Machine-learning estimates, not calculations

- RuB₂(110) (Pmmn)/ZrGe(110) (Pnma): surrogate r²SCAN+rVV10 work of separation 2.99 J/m²
- TiW(111) (Fd3̄m) [bcc (111)]/Ti₅Si₃(0001) (P6₃/mcm): surrogate r²SCAN+rVV10 work of separation 5.13 J/m²